Surrogate-model predictions

Task: estimate the ML-estimated HSE06 result for the V$_{Ga}$–V$_{Ga}$ complex in gallium phosphide.
Answer: binding energy (positive if they attract) (v_Ga(-2) + v_Ga(-1) → v_Ga–v_Ga(-3)) 0.28 eV